ML estimates for materials that may not exist (not calculations):

ML-r²SCAN with HSE06's shift gives a-Sb$_{61}$Ge$_{19}$Se$_{20}$ (remark: a learned potential made the glass; this method failed a lab check) a predicted Tauc optical gap of 0.3 eV.
ML-r²SCAN with HSE06's shift gives amorphous 77Ta$_{2}$O$_{5}$-14.2TiO$_{2}$-8.8HfO$_{2}$ (mol%) (remark: a learned potential made the glass; this method failed a lab check) a predicted Tauc optical gap of 4.6 eV.
ML-r²SCAN with HSE06's shift predicts that a-Sb$_{39}$Se$_{38}$Te$_{23}$ (remark: a learned potential made the glass; this method failed a lab check) has a predicted Tauc optical gap of 1.0 eV.
ML-r²SCAN with HSE06's shift predicts that amorphous Y87Ta7Hf6 oxide (remark: a learned potential made the glass; this method failed a lab check) has a predicted Tauc optical gap of 5.2 eV.
ML-r²SCAN with HSE06's shift gives amorphous Hf79Fe21 oxide (remark: a learned potential made the glass; this method failed a lab check) a predicted Tauc optical gap of 4.4 eV.
ML-r²SCAN with HSE06's shift gives a-Zn$_{45}$Sr$_{28}$S$_{27}$ (remark: a learned potential made the glass; this method failed a lab check) a predicted Tauc optical gap of 2.1 eV.
ML-r²SCAN with HSE06's shift predicts that a-As$_{51}$Ge$_{30}$Se$_{19}$ (remark: a learned potential made the glass; this method failed a lab check) has a predicted Tauc optical gap of 0.7 eV.
ML-r²SCAN with HSE06's shift gives amorphous 33.9Al$_{2}$O$_{3}$-31.4Ga$_{2}$O$_{3}$-34.7SiO$_{2}$ (mol%) (remark: a learned potential made the glass; this method failed a lab check) a predicted Tauc optical gap of 4.5 eV.
ML-r²SCAN with HSE06's shift predicts that amorphous 86La$_{2}$O$_{3}$-14In$_{2}$O$_{3}$ (mol%) (remark: a learned potential made the glass; this method failed a lab check) has a predicted Tauc optical gap of 4.4 eV.
ML-r²SCAN with HSE06's shift predicts that amorphous Al91Ti9 oxynitride with 9% N (remark: a learned potential made the glass; this method failed a lab check) has a predicted Tauc optical gap of 4.1 eV.
ML-r²SCAN with HSE06's shift gives amorphous Hf57Si30B13 oxide (remark: a learned potential made the glass; this method failed a lab check) a predicted Tauc optical gap of 5.8 eV.
ML-r²SCAN with HSE06's shift gives a-B$_{14}$Sb$_{9}$Se$_{71}$Te$_{6}$ (remark: a learned potential made the glass; this method failed a lab check) a predicted Tauc optical gap of 1.4 eV.
ML-r²SCAN with HSE06's shift predicts that a-Zr$_{0.67}$Hf$_{0.33}$O$_{0.364}$N$_{1.091}$ (remark: a learned potential made the glass; this method failed a lab check) has a predicted Tauc optical gap of 2.7 eV.
ML-r²SCAN with HSE06's shift predicts that a-As$_{8}$Se$_{92}$ (remark: a learned potential made the glass; this method failed a lab check) has a predicted Tauc optical gap of 1.5 eV.
ML-r²SCAN with HSE06's shift predicts that amorphous 54SiO$_{2}$-46TeO$_{2}$ (mol%) (remark: a learned potential made the glass; this method failed a lab check) has a predicted Tauc optical gap of 3.8 eV.
ML-r²SCAN with HSE06's shift gives a-Si$_{0.67}$Al$_{0.22}$La$_{0.11}$O$_{1.18}$N$_{0.437}$ (remark: a learned potential made the glass; this method failed a lab check) a predicted Tauc optical gap of 5.4 eV.